Estimates, from a fitted model

# ML-estimated unit-cell parameter c [Angstrom]; ML-estimated volume per atom [Å³]; ML-estimated shear modulus μ [GPa]; ML-estimated Debye temperature Θ_D [K]; ML-estimated enthalpy of formation [eV/atom]
Al1.6Cd0.4NiO4 (I4/mmm, no. 139): 12.63, 9.86, 78, 574, -2.6
BiCl6Rb2 (P-3m1, no. 164): 8.95, 30.7, 6.8, 145, -1.6
Ir0.2Re0.8 (P63/mmc): 5.63, 14.50, 210, 415, -0.19
Ba4Tb4Zn3SnO15 (P6_3mc, no. 186): 8.14, 14.89, 56, 372, -3.0
ScPd2 (P-3m1, no. 164): 6.48, 16.43, 49, 288, -0.9
Ho11.7RuAl1.3 (P6_3/mmc, no. 194): 9.76, 27.9, 27, 197, -0.24
Ti2Si3 (P4/m, no. 83): 4.340, 14.48, 110, 672, -0.64
Nd2Si2.33Al0.5O3.67N3.5 (P-42_1m, no. 113): 5.31, 13.01, 73, 536, -2.5
Sr3NRu2O9 (P6_3/mmc, no. 194): 13.60, 12.57, 44, 375, -2.0
AsPb3S4I (P6_3mc, no. 186): 10.70, 27.4, 14, 158, -0.41
BaPd2Si2 (I4/mmm, no. 139): 10.50, 20.9, 37, 264, -0.75
RbBa4Bi3O (I4/mcm, no. 140): 13.79, 38.2, 15, 140, -1.4
BaZnSbCl (P4/nmm, no. 129): 10.70, 28.7, 17, 208, -1.4
PtAl2Au5 (I4/mmm): 9.70, 15.86, 30, 172, -0.37
B6Ni3Au (R-3m, no. 166): 15.06, 8.69, 110, 531, -0.15
TeO2F2 (R-3m): 11.64, 14.15, 24, 273, -1.4
CsSmSe2 (R-3m): 25.62, 33.3, 22, 199, -2.0
Sr3YB3O9 (P63cm): 10.36, 12.95, 44, 450, -3.3
Sr3In2H6As6O18 (R-3, no. 148): 12.75, 13.57, 22, 300, -1.7
Pt2GeP (P4/mmm, no. 123): 6.48, 15.63, 47, 224, -0.47
Sr6Li5CuSe27 (P31c, no. 159): 7.61, 25.5, 15, 210, -1.0
Ni1.8Co0.2P (P-62m, no. 189): 3.803, 11.21, 62, 391, -0.53
Al4B2CeRh (P4/mmm): 7.92, 15.03, 76, 458, -0.59
YbCrRh (P6_3/mmc, no. 194): 6.09, 17.23, 42, 238, -0.40